ML-r²SCAN+U and HSE06 predicts that CdCo3O18Sr9Zn2 (space group C2/c, No. 15) has a high-frequency dielectric constant ε∞ of 4.6.
ML-DFT-r2SCAN gives amorphous hafnium zirconium aluminum lutetium oxide (Hf0.69Zr0.14Al0.09Lu0.08O1.915) (remark: a learned potential made the glass) a static relative permittivity of 19.
ML-DFT-HSE06 gives amorphous Te-Se-As (33 at.% Se and 7 at.% As, balance Te) (remark: a learned potential made the glass) an estimated bandgap energy with band tails omitted of 1.3 eV.
ML-r²SCAN with HSE06's shift gives amorphous Si-Y-Al-O (cation ratio Si:Y:Al = 82:11:7) (remark: a learned potential made the glass; this method failed a lab check) an estimated band gap energy by the Tauc method of 6.7 eV.
ML-DFT-r2SCAN gives SbO2F (space group Cc) (at 300 K) an isotopically pure lattice thermal conductivity of 13 W/(m·K).
ML-r²SCAN with HSE06 band edges gives TiP on c-BN (001) (remark: this method failed a lab check) an electron Schottky barrier of 3.2 eV.
ML-r²SCAN with HSE06 band edges gives Y substituting for Sr in SnSr2 (space group Pnma, No. 62) (remark: further charges may be stable) a trap level Et − Ev (+/0) of 0.6 eV.
ML-r²SCAN+rVV10 gives a (102) slab of AuLaS3Sr (space group P21/m, No. 11) an ionisation energy of 4.6 eV.
ML-DFT-HSE06 gives Nd3NbO7 (space group C2221) (remark: 4f levels left out) an estimated bandgap of 4.4 eV.
ML-DFT-r2SCAN gives BaCs2O7Pa2 (space group I4/mmm, No. 139) a bulk modulus of 74 GPa.
ML-DFT-r2SCAN predicts that MgCuSi (space group P4/nmm) has a ħω_p of 6.2 eV.
ML-DFT-r2SCAN gives a (100) slab of Au5W (space group Immm, No. 71) a WF of 5.1 eV.
ML-DFT-r2SCAN predicts that ErGa2 on Ge (111) has an energy per unit interface area of 0.3 J/m^2.
ML-HSE06 with spin–orbit coupling predicts that an Al0.625Ga0.375N/Cd0.25Zn0.75O heterostructure, (0001) orientation, at the in-plane lattice constant of Cd0.25Zn0.75O (remark: this method failed a lab check) has a valence band lineup (Al0.625Ga0.375N measured from Cd0.25Zn0.75O) of -0.3 eV.
ML-DFT-r2SCAN predicts that phosphorus(V) oxide (space group Cmcm, No. 63) has a shear modulus G of 41 GPa.
ML-r²SCAN+rVV10 predicts that Bi4U3 (space group I-43d, No. 220) has a bulk modulus of 63 GPa.